We used a machine-learned model to estimate what the named method would give for every value below; these are not calculations or measurements. Some random noise has been added.

The surrogate r2SCAN+rVV10 prediction for the work of separation (relaxed separated slabs minus the joined interface, per unit area, with the impurity on its preferred side) of CuZn(110) on A-type sesquioxide-type La2O3(0001) with 0.56 ML of O between them (remark: this method failed a lab check: a work of adhesion's change between two substrates) is 1.1 J/m².
Going by surrogate r2SCAN+rVV10, the relaxed work of separation (cost per unit area of detaching the film, with the impurity on the more favourable face) for MgF2(110) (rutile structure) coated with Al3Sc(111), with 2.5 atoms/nm² of O at the boundary (remark: this method failed a lab check: a work of adhesion's change between two substrates) should be 0.6 J/m2.
Question: For a film of Ir(111) on B-ended aluminium diboride-type VB2(0001) with 5.6e14 B atoms per square centimetre at the interface (remark: this method has passed no lab check, and failed one on pairs that react), what is the relaxed work of separation (cost per unit area of detaching the film, with the impurity on the more favourable face) in surrogate r2SCAN+rVV10? Answer: about 4.0 J/m².
Applied to TiN(001) in contact with fluorite-type CaF2(110) across an interface containing 4.8e14 N atoms per square centimetre (remark: this method failed a lab check: a work of adhesion's change between two substrates), surrogate r2SCAN+rVV10 gives the relaxed work of separation as 0.5 J/m2.
The surrogate r2SCAN result for the relaxed work of separation of Cu(111)/baddeleyite-type HfO2(-111) with O at a dose of 4.6e14 cm^-2 between film and substrate (remark: not checked against measurements) is 1.2 J/m2.
If surrogate r2SCAN is used for the Mg(0001)-on-YSi(010) (CrB structure) interface carrying 13.2 atoms/nm² of B (remark: not checked against measurements), the resulting work of separation (relaxed, with the impurity staying on whichever surface gives the lower energy) is 1.79 J/m².
For a film of CoAl(110) on B-ended aluminium diboride-type ScB2(0001) with 3.5 atoms/nm² of O at the interface (remark: not checked against measurements), the surrogate r2SCAN work of separation (relaxed, with the impurity staying on whichever surface gives the lower energy) is about 2.81 J/m².
The surrogate r2SCAN+rVV10 value of the relaxed work of adhesion for the Sb(0001)-on-Mo-ended Mo3Si(001) (A15 structure) interface carrying 1 ML of H (remark: this method has passed no lab check, and failed one on pairs that react) is about 1.5 J/m².
Entry for bixbyite-type Y2O3(110) coated with Ir(001), with Cr at an areal density of 3.8 nm^-2 at the boundary (remark: not checked against measurements): surrogate r2SCAN relaxed film-substrate work of separation = about 2.00 J/m².
